Surrogate-model predictions

Al occupying one Hf site as a nearest neighbour of one Cl atom in place of a host O atom in hafnon, HfSiO4 was studied in surrogate HSE06 (remark: shallow levels aren't counted), where its transition level above valence band (+3/+2) equals 0.05 eV.
A single Cr interstitial directly beside the C-on-O substitution in α-quartz SiO2 was studied in ML-predicted HSE06 (remark: shallow levels aren't counted), where its transition level for +2/+1 relative to the VBM equals 1.62 eV.
Within surrogate HSE06, a nearest-neighbor pair of a chlorine atom at an interstitial site and fluorine replacing an oxygen atom in zircon, ZrSiO4 (remark: shallow levels aren't counted) is found to have an energy of the +3/+2 transition above the valence band top of 0 eV.
The Mo_Hf-Ta_Hf complex in monoclinic HfO2 was studied in surrogate HSE06 (remark: shallow levels aren't counted), where its +3/+2 charge-state transition energy above the VBM equals 2.4 eV.
Within estimated HSE06, a vacancy left by a missing N atom in the first coordination shell of interstitial Na in β-Si3N4 (remark: shallow levels aren't counted) is found to have a (+2/0) level measured from the valence band maximum of 1.87 eV.
Ti at a W site beside Ti on the W site in bulk 2H-WS2 was studied in estimated HSE06 (remark: shallow levels aren't counted), where its -2/-3 ionization level above the VBM equals 1.37 eV.
A complex of tellurium at a carbon site and a fluorine atom at an interstitial site in diamond was studied in ML-HSE06 (remark: shallow levels aren't counted), where its transition level above valence band (+1/0) equals 3.88 eV.
Within ML-estimated HSE, a complex of a vanadium interstitial and zinc at the aluminum position in corundum (Al$_{2}$O$_{3}$) (remark: shallow levels aren't counted) is found to have a transition level above valence band (+2/+1) of 2.82 eV.